# Predictions of a model fitted to DFT for materials that may not exist (not calculations)

At the ML-DFT (r2SCAN) level, amorphous ZrO2 with a SrFe overlayer (remark: a learned potential made the glass; this method failed a lab check) shows a WF_eff of 3.54 eV.
At the ML-DFT (r2SCAN) level, amorphous SiO2 with a largely disordered Al3Pt overlayer (remark: a learned potential made the glass; this method failed a lab check) shows a WF_eff of 3.86 eV.